Crystal  Method  Remark  Result
amorphous Ge0.8Mg0.2O1.8 on monolayer WSe2  ML-r2SCAN with hybrid band edges  a learned potential made the glass; this method failed a lab check  CBO (Ge0.8Mg0.2O1.8 − WSe2) -0.04 eV
amorphous Al0.9Si0.1O1.13N0.28/4H-SiC heterojunction  ML-r2SCAN with hybrid band edges  a learned potential made the glass; this method failed a lab check  CBO (Al0.9Si0.1O1.13N0.28 − 4H-SiC) 0.87 eV